# Approximate values from a learned model

Calculations on EuNb2F12 [C2] with ML-r2SCAN+rVV10 yield a free-carrier plasma frequency of 0.27 eV.
With ML-r2SCAN, from the Fermi surface, we obtain for Mn3Cu9Ni4Pt38 [F-43m] an average plasma frequency of 3.63 eV.